Machine-learning estimates, not calculations

formula	functional	remark	work of separation [J/m²]
Fd-3m SrPd2(100)/Fm-3m Pt(110) interface	estimated r2SCAN+rVV10	-	3.5
Fm-3m Ir(100)/I23 Bi12SiO20(100) interface	estimated r2SCAN+rVV10	this method failed a lab check: work of separation	1.9
Pm-3m RuAl(110)/P6_3/mmc CrSb(0001) interface	estimated r2SCAN+rVV10	-	2.9
Pnma ZrGe(010) on Fm-3m ScSb(100)	estimated r2SCAN+rVV10	-	1.5
I4_1/amd Mo2N(101)/P-3m1 Ho2O2Se(0001) interface	estimated r2SCAN+rVV10	this method failed a lab check: work of separation	2.2
F-43m NbRuSb(110)/Fm-3m BaS(100) interface	estimated r2SCAN+rVV10	-	0.9
Pbam Ca2SnO4(010)/P4_2/mnm ZnSb2O6(101) interface	estimated r2SCAN+rVV10	-	1.3
MgWO4(010) with a CuAu(101) overlayer	estimated r2SCAN+rVV10	this method failed a lab check: a work of adhesion's change between two substrates	0.6